ML-DFT-r2SCAN predicts that AgCa<sub>4</sub>Mg<sub>3</sub> (P4/mmm) has a bulk modulus of 28.6 GPa.